Surrogate-model predictions

Y3Al5O12, 0 state of the Te_O-V_O pair, garnet by surrogate r2SCAN -> migration barrier 4 eV
ZrO2 (P42/nmc), In migration by the interstitial mechanism, tetragonal, charge +3 by ML-predicted r2SCAN -> migration energy 2.22 eV
InGaAs2 (P-4m2), Fe migration by the interstitial mechanism, ordered zinc-blende, charge 0 by ML-predicted r2SCAN -> energy barrier for diffusion (excluding formation) 0.29 eV
fluorite-type CoSi2, Ba_Si–V_Si complex by ML-r2SCAN -> hopping barrier for long-range diffusion 2.61 eV
TiSi2 (Fddd), Ni on the Si site paired with a Si vacancy, C54 by ML-r2SCAN -> energy barrier for diffusion (excluding formation) 1.23 eV
TiC, In_C–V_C complex, rock-salt by ML-estimated r2SCAN -> rate-limiting migration barrier 5.75 eV
HfZrO4 (Pc), bismuth migration by the interstitial mechanism, ordered ferroelectric, charge +5 by ML-predicted r2SCAN -> kinetic barrier to long-range diffusion 2.33 eV
Ga2O3 (C2/m), Cd migration by the vacancy mechanism, β-phase, on Ga's site, paired with a vacancy of Ga, charge -4 by ML-predicted HSE06 -> migration barrier 2.03 eV
bixbyite Y2O3, interstitial Ti atoms in the +3 charge state by ML-predicted r2SCAN -> migration energy 1.93 eV
Ta (Im-3m), vacancy-mediated N_Ta (V_Ta partner), bcc by surrogate r2SCAN -> migration barrier 1.36 eV
Al2O3 (C2/m), vacancy-mediated P_O (V_O partner) with charge +3, θ-phase by ML-estimated HSE06 -> rate-limiting migration barrier 2.46 eV
Si (Fd-3m), zinc hopping via vacancies, diamond-cubic, on Si's site, paired with a vacancy of Si, charge -2 by ML-estimated HSE06 -> energy barrier for diffusion (excluding formation) 1.5 eV